Surrogate-model predictions

[estimated hybrid DFT (HSE06)] sinoite (Si2N2O), manganese–phosphorus defect pair (Mn_Si–P_O): binding energy (positive if they attract) (Mn_Si(-2) + P_O(-1) → Mn_Si–P_O(-3)) = -1.18 eV
[ML-predicted hybrid DFT (HSE06)] α-Al2O3 [R-3c], selenium–vacancy defect pair (Se_O–V_Al): binding energy (positive if they attract) (Se_O(+2) + v_Al(+2) → Se_O–v_Al(+4)) = 5.48 eV
[ML-estimated hybrid DFT (HSE06)] 2H-WSe2 [P63/mmc], molybdenum–selenium defect pair (Mo_W–Se_W): binding energy (positive if they attract) (Mo_W(0) + Se_W(-2) → Mo_W–Se_W(-2)) = -0.05 eV
[ML-estimated hybrid DFT (HSE06)] CdTe, indium–zirconium defect pair (In_Cd–Zr_Cd): binding energy (positive if they attract) (In_Cd(+1) + Zr_Cd(+2) → In_Cd–Zr_Cd(+3)) = -0.47 eV
[ML-hybrid DFT (HSE06)] monoclinic HfO2, cadmium–tellurium defect pair (Cd_Hf–Te_O): binding energy (positive if they attract) (Cd_Hf(-2) + Te_O(0) → Cd_Hf–Te_O(-2)) = 0.89 eV
[estimated hybrid DFT (HSE06)] hexagonal La2O3 [P-3m1], boron–strontium defect pair (B_La–Sr_La): binding energy (positive if they attract) (Fermi level at mid-gap) = 0.21 eV
[estimated hybrid DFT (HSE06)] InP, lithium–vacancy defect pair (Li_In–V_In): binding energy (positive if they attract) (between neutral defects) = 1.28 eV
[estimated hybrid DFT (HSE06)] 4H-SiC [P63mc], defect pair of a tellurium dopant on a silicon site and a vanadium dopant on a silicon site: binding energy (positive if they attract) (Te_Si(0) + vanadium_Si(-1) → Te_Si–vanadium_Si(-1)) = 0.47 eV
[ML-estimated hybrid DFT (HSE06)] rutile SnO2 [P42/mnm], Ag on Sn's site next to interstitial Cl: binding energy (positive if they attract) (Fermi level at the conduction band's bottom) = 1.99 eV
[ML-hybrid DFT (HSE06)] CuAu-type InGaAs2, hafnium–tellurium defect pair (Hf_Ga–Te_As), alloy with ordered site occupancy: binding energy (positive if they attract) (Hf_Ga(+1) + Te_As(+1) → Hf_Ga–Te_As(+2)) = -0.34 eV
[ML-estimated hybrid DFT (HSE06)] cubic BAs, nitrogen–sodium defect pair (N_As–Na_B): binding energy (positive if they attract) (between neutral defects) = 1.79 eV
[surrogate hybrid DFT (HSE06)] GaSb, yttrium–hydrogen defect pair (Y_Ga–H_i): binding energy (positive if they attract) (Y_Ga(0) + H_i(+1) → Y_Ga–H_i(+1)) = 0.27 eV
[estimated hybrid DFT (HSE06)] zincite (zinc monoxide), B on the Zn site complexed with interstitial H: binding energy (positive if they attract) (B_Zn(+1) + H_i(+1) + 2 e⁻ → B_Zn–H_i(0)) = 0.08 eV
[surrogate hybrid DFT (HSE06)] anatase TiO2 [I41/amd], Hf on Ti's site next to interstitial Cr: binding energy (positive if they attract) (Fermi level at the conduction band's bottom) = 0.02 eV
[ML-predicted hybrid DFT (HSE06)] monoclinic Ga2O3, indium–zinc defect pair (In_Ga–Zn_Ga): binding energy (positive if they attract) (In_Ga(0) + Zn_Ga(+1) → In_Ga–Zn_Ga(+1)) = 0.01 eV
[ML-predicted hybrid DFT (HSE06)] 2H-MoS2 [P63/mmc], tungsten–zirconium defect pair (W_Mo–Zr_Mo): binding energy (positive if they attract) (between neutral defects) = -0.13 eV
[ML-predicted hybrid DFT (HSE06)] InGaZnO4 [P2/m], boron–fluorine defect pair (B_In–F_O), alloy with ordered site occupancy: binding energy (positive if they attract) (Fermi level at the valence band's top) = 0.26 eV
[estimated hybrid DFT (HSE06)] wurtzite BeO [P63mc], Ta on Be's site next to a vacancy of O: binding energy (positive if they attract) (Ta_Be(0) + v_O(0) → Ta_Be–v_O(0)) = 3.47 eV
[ML-hybrid DFT (HSE06)] rhombohedral LaAlO3 [R-3c], tin–titanium defect pair (Sn_Al–Ti_La): binding energy (positive if they attract) (Sn_Al(+1) + Ti_La(-1) → Sn_Al–Ti_La(0)) = 0.4 eV
[ML-predicted hybrid DFT (HSE06)] monoclinic ZrO2 [P21/c], iron–strontium defect pair (Fe_Zr–Sr_Zr): binding energy (positive if they attract) (Fe_Zr(0) + Sr_Zr(0) → Fe_Zr–Sr_Zr(0)) = 0.94 eV
[ML-hybrid DFT (HSE06)] zinc-blende SiGe, arsenic–lithium defect pair (As_Ge–Li_i), alloy with ordered site occupancy: binding energy (positive if they attract) (As_Ge(+1) + Li_i(+1) → As_Ge–Li_i(+2)) = -0.37 eV
[surrogate hybrid DFT (HSE06)] GaAs, selenium–fluorine defect pair (Se_As–F_i): binding energy (positive if they attract) (Se_As(+1) + F_i(-1) → Se_As–F_i(0)) = 0.46 eV
[ML-predicted hybrid DFT (HSE06)] h-BN [P63/mmc], magnesium–vacancy defect pair (Mg_B–V_B): binding energy (positive if they attract) (Fermi level at mid-gap) = 2.3 eV
[estimated hybrid DFT (HSE06)] AlN, manganese–tin defect pair (Mn_Al–Sn_Al): binding energy (positive if they attract) (Mn_Al(+2) + Sn_Al(+1) → Mn_Al–Sn_Al(+3)) = -1.05 eV